Properties predicted by machine learning for real and hypothetical materials (not simulated directly).

Hf6Ge (P1)
functional: ML-r²SCAN
resistivity times mean free path: 34.3 ×10⁻¹⁶ Ω m²

Ac9Nd2Tl9In6Ru3 (R3m, no. 160)
functional: ML-r²SCAN
resistivity times mean free path: 46.6 ×10⁻¹⁶ Ω m²

Sc5Ti3Te4Se6 (C2/m, no. 12)
functional: ML-r²SCAN
resistivity times mean free path: 76 ×10⁻¹⁶ Ω m²

Hf2TiGaCo2Ni7 (I4/mcm)
functional: ML-r²SCAN
resistivity times mean free path: 23.6 ×10⁻¹⁶ Ω m²

PtRuIn2 (Fm-3m, no. 225)
functional: ML-r²SCAN
resistivity times mean free path: 14.4 ×10⁻¹⁶ Ω m²

La5Cu2Ge (I4/mcm)
functional: ML-r²SCAN
resistivity times mean free path: 27.0 ×10⁻¹⁶ Ω m²

BaPd3O4 (Pm-3n, no. 223)
functional: ML-r²SCAN
resistivity times mean free path: 108 ×10⁻¹⁶ Ω m²

V2PtAu (P4/mmm, no. 123)
functional: ML-r²SCAN
resistivity times mean free path: 11.0 ×10⁻¹⁶ Ω m²

Zr2Pt9Sn (P4/mmm)
functional: ML-r²SCAN
resistivity times mean free path: 57.6 ×10⁻¹⁶ Ω m²

Sc6PdBi2 (P-62m, no. 189)
functional: ML-r²SCAN
resistivity times mean free path: 29.7 ×10⁻¹⁶ Ω m²

Si2Ga3Sn (Pmn21, no. 31)
functional: ML-r²SCAN
resistivity times mean free path: 23.8 ×10⁻¹⁶ Ω m²

VMo12Si23 (Amm2, no. 38)
functional: ML-r²SCAN
resistivity times mean free path: 48.8 ×10⁻¹⁶ Ω m²

Ba2NiRuTe6 (P21/m)
functional: ML-r²SCAN
resistivity times mean free path: 52.7 ×10⁻¹⁶ Ω m²

CuCd7 (P-6m2)
functional: ML-r²SCAN
resistivity times mean free path: 13.6 ×10⁻¹⁶ Ω m²

Mn4PdIn (P4/mmm, no. 123)
functional: ML-r²SCAN
resistivity times mean free path: 14.6 ×10⁻¹⁶ Ω m²

Sr2Pt3PdAl4 (P-4m2, no. 115)
functional: ML-r²SCAN
resistivity times mean free path: 14.2 ×10⁻¹⁶ Ω m²

La2ScAu3Al4 (P-4m2, no. 115)
functional: ML-r²SCAN
resistivity times mean free path: 19.1 ×10⁻¹⁶ Ω m²

Zr2Pd6Al (P-3m1, no. 164)
functional: ML-r²SCAN
resistivity times mean free path: 17.1 ×10⁻¹⁶ Ω m²

La2YZn5Ni6 (P4mm, no. 99)
functional: ML-r²SCAN
resistivity times mean free path: 15.0 ×10⁻¹⁶ Ω m²

Li3Y3Sc2As7 (P4/nmm, no. 129)
functional: ML-r²SCAN
resistivity times mean free path: 27.6 ×10⁻¹⁶ Ω m²

ZnIn2Ga3 (Cm, no. 8)
functional: ML-r²SCAN
resistivity times mean free path: 9.9 ×10⁻¹⁶ Ω m²

Ti8FeSn2 (Immm)
functional: ML-r²SCAN
resistivity times mean free path: 31.9 ×10⁻¹⁶ Ω m²

NiAu2 (I4/mmm, no. 139)
functional: ML-r²SCAN
resistivity times mean free path: 11.6 ×10⁻¹⁶ Ω m²

Hf3Fe8Si (R3m, no. 160)
functional: ML-r²SCAN
resistivity times mean free path: 25.7 ×10⁻¹⁶ Ω m²